Estimated by a model fitted to DFT

ML-predicted r²SCAN+rVV10 predicts that a film of hexagonal TaSi2 (10-10) on cubic Nb (100) has a work of separation of 4.77 J/m².
ML-predicted r²SCAN+rVV10 gives a film of tetragonal CoSn2 (100) on monoclinic MoTe2 (001) a work of separation of 0.57 J/m².
ML-predicted r²SCAN+rVV10 predicts that a film of cubic Pd (100) on cubic MgCu2 (100) has a work of separation of 3.56 J/m².
ML-predicted r²SCAN+rVV10 gives a film of cubic Rh (100) on tetragonal CuAu (101) a work of separation of 3.58 J/m².
ML-predicted r²SCAN+rVV10 gives Y (0001) on MoSi2 (001) (molybdenum disilicide type) (remark: this method has passed no lab check, and failed one on pairs that react) a work of separation of 3.8 J/m².
ML-predicted r²SCAN+rVV10 predicts that a film of hexagonal YbSi2 (10-11) on cubic YMg (100) has a work of separation of 2.41 J/m².
ML-predicted r²SCAN+rVV10 predicts that a film of tetragonal Sr4P2O (110) on tetragonal NdOBr (001) has a work of separation of 0.33 J/m².
ML-predicted r²SCAN+rVV10 predicts that a film of cubic ScRh3 (100) on orthorhombic Gd3NbO7 (010) (remark: this method failed a lab check: work of separation) has a work of separation of 1.26 J/m².
ML-predicted r²SCAN+rVV10 gives a film of trigonal Tm2O2S (0001) on cubic Rb2PbCl6 (111) a work of separation of 0.44 J/m².
ML-predicted r²SCAN+rVV10 predicts that a film of cubic Nb (111) on cubic Ba3SnO (100) has a work of separation of 2.03 J/m².
ML-predicted r²SCAN+rVV10 gives a film of rhombohedral LiRhO2 (0001) on rhombohedral MgB9N (0001) a work of separation of 0.82 J/m².
ML-predicted r²SCAN+rVV10 predicts that a film of tetragonal NbPd3 (101) on orthorhombic BaAg2 (011) has a work of separation of 2.3 J/m².